At the ML-r2SCAN+rVV10 with HSE06 band edges level, orthorhombic Zn₂PN₃ (100) contacted by cubic GdSb (100) (remark: this method failed a lab check; 4f levels left out) shows an electron injection barrier of 2.0 eV.
According to ML-DFT (r2SCAN), K dissolved in Mo at 450 K has a Gibbs free energy of grain boundary segregation of -2.3 eV.
According to ML-DFT (r2SCAN), monoclinic Zn₇Cu₃ in C2/m has a G of 40 GPa.
According to ML-DFT (r2SCAN), a (001) slab of monoclinic Bi₅Ta₄Sr₄O₂₀ in Pc has a vacuum work function of 3.2 eV.
At the ML-DFT (r2SCAN) level, NaAgSiF6 in P-31c shows a hole eff. mass of 13 mₑ.
According to ML-DFT (r2SCAN), orthorhombic Al₅Cu in Cmcm has a free-carrier plasma frequency of 7.9 eV.
According to ML-RPBE, the (110) surface of HfZrO2 in P4/mmm has an O adsorption energy (RPBE) of -2.2 eV.
At the ML-r2SCAN+rVV10 level, Mg₀.₄₈Bi₀.₄₅Si₀.₀₇O₁.₂₉₅ glass (remark: a learned potential made the glass) shows a formation energy E_f of -2.1 eV atom⁻¹.
At the ML-r2SCAN with HSE06 band edges level, TaGe2 on H-terminated diamond(001) (remark: this method failed a lab check) shows an electron injection barrier of 4.9 eV.
At the ML-DFT (r2SCAN) level, YRh2Zn3 in Cmcm shows a bulk elastic modulus of 120 GPa.
According to an ML model of the study of adsorption in HSE06+D4 (starting from r2SCAN's structures), a (101̄) slab of monoclinic Fe₄CrCe₃As₈F₂ in C2/m has an energy change on nitrogen adsorption using the HSE06 hybrid functional with Grimme's D4 dispersion of 0.2 eV.
At the ML-r2SCAN+rVV10 level, monoclinic RuBi₂O₆ in Cm shows a hole eff. mass of 2.3 mₑ.
According to ML-r2SCAN+rVV10, monoclinic C₅HBrClN₃S in P2₁/c has an estimated band gap of 2.4 eV.
At the ML-r2SCAN+rVV10 level, the (11-21) surface of Zr5SiSb3 in P63/mcm shows an E_surf of 1.6 J/m2.
According to ML-DFT (LDA), metavariscite AlPO₄·2H₂O has a G of 43 GPa.
According to ML-r2SCAN+rVV10, the (Ge_Ba + Ba_Ge) defect complex in orthorhombic Ba₂GeSe₄ in Ama2 (charge: 0) has an E_f (close antisite pair) of 3.1 eV.